Surrogate-model predictions

When a tetragonal CuGaTe2 (103)/layered hexagonal MgMoN2 (10-10) junction is calculated with estimated r²SCAN+rVV10, the work of separation is 1.32 J/m².

When I4/mmm TiAl3(101) on Cmce Ga(100) is calculated with estimated r²SCAN+rVV10, the work of separation is 2.71 J/m².

We ran estimated r²SCAN+rVV10 on a MgCu2-type HfMo2 (110)/rhombohedral RbNdS2 (10-14) junction (remark: this method failed a lab check: work of separation) and found that its work of separation is 1.51 J/m².

When a B2 HoHg (110)/B3 AlSb (110) junction is calculated with estimated r²SCAN+rVV10 (remark: this method failed a lab check: work of separation), the work of separation is 1.63 J/m².